## (041) Ni4AlSc surface in Pbam
ML-r2SCAN results
work function Φ: 4.32 eV

## (20-1) V3ScO9 surface in P2_1/m
ML-r2SCAN+rVV10 results
ionisation energy: 8.40 eV